Estimated by a model fitted to DFT

film of cubic barium fluoride (111) on orthorhombic thorium diselenide (001) by estimated r2SCAN+rVV10 -> work of separation W_sep 1.1 J/m^2
film of tetragonal tantalum dioxide (100) on cubic Ba3SnO(111) by estimated r2SCAN+rVV10 -> work of separation W_sep 1.3 J/m^2